A fitted model's guesses for known or invented materials.

amorphous Ca0.42Cu0.33Ti0.25 by ML-r2SCAN meta-GGA (remark: a learned potential made the glass) -> E_form 0.11 eV atom⁻¹